Machine-learning estimates, not calculations

Calculations on an interstitial nitrogen atom adjacent to a magnesium atom occupying a silicon lattice site in 4H-CSi with estimated HSE06 (remark: shallow levels aren't counted) yield a (0/+) defect level above the top of the valence band of 0.57 eV.
With surrogate HSE06, we obtain for a vacancy of N next to a vacancy of N in wurtzite AlN in P63mc (remark: shallow levels aren't counted) a (-/0) defect level above the top of the valence band of 4.56 eV.
Calculations on an interstitial nitrogen atom adjacent to an interstitial cobalt atom in monoclinic HfO2 with ML-HSE06 (remark: shallow levels aren't counted) yield a (3-/2-) defect level above the top of the valence band of 4.89 eV.
With ML-estimated HSE06, we obtain for a lithium atom occupying a zirconium lattice site adjacent to a calcium atom occupying a zirconium lattice site in monoclinic O2Zr (remark: shallow levels aren't counted) a (5-/3-) defect level above the top of the valence band of 2.41 eV.